compound & symmetry & method & F_vib(298 K) [meV per atom] \\
\hline
orthorhombic BiPbKBr6 & P21212 & ML-r²SCAN+rVV10 & -80 \\
Rb2MoO3(SeO3) & Pnma & ML-r²SCAN & 14 \\
SrAl2Te2Se2 & Cccm & ML-r²SCAN+rVV10 & -34 \\
Y2(GeN2)3 & R-3c & ML-r²SCAN & 47 \\